Values estimated by a neural network for materials that may not exist:

When single-layer PtS2/VSe2 is calculated with ML-r2SCAN+rVV10, the work per unit area to rigidly separate the interface is 0.30 J m-2.
When monolayer α-In2Se3 (tetrahedral In down) on VS2 is calculated with ML-r2SCAN+rVV10, the work per unit area to rigidly separate the interface is 0.25 J m-2.
We ran ML-r2SCAN+rVV10 on single-layer PdS2/NbS2 and found that its work per unit area to rigidly separate the interface is 0.31 J m-2.
We ran ML-r2SCAN+rVV10 on single-layer SnO/CoSi2(111) and found that its work per unit area to rigidly separate the interface is 1.21 J m-2.
We ran ML-r2SCAN+rVV10 on single-layer SnS/NbN(100) and found that its work per unit area to rigidly separate the interface is 1.60 J m-2.
We ran ML-r2SCAN+rVV10 on single-layer GaTe/Bi(0001) and found that its work per unit area to rigidly separate the interface is 0.23 J m-2.
We ran ML-r2SCAN+rVV10 on single-layer GaS/Pt3Sn(111) and found that its work per unit area to rigidly separate the interface is 0.42 J m-2.
We ran ML-r2SCAN+rVV10 on monolayer MoSSe (S side down) on Au(110) and found that its work per unit area to rigidly separate the interface is 0.83 J m-2.